Estimates, from a fitted model

Columns: ML-estimated band gap [eV]; ML-estimated volume per atom [Å³]
Cs0.5Rb1.5SiF6 (Fm-3m) is 9.70 17.71
Te0.95Se0.05 is 0.36 33.5
Lu2EuTe4 (Imma) is 1.15 32.8
Sr2.55Ba0.45GeO (Pnma) is 0.78 26.5
BaSr6Tm2Se5S5 is 2.82 27.5
VO0.98Mn0.02 is 0.60 9.44
Ba5Sn2As6 is 0.46 32.5
GeTe4InAg is 0.82 31.6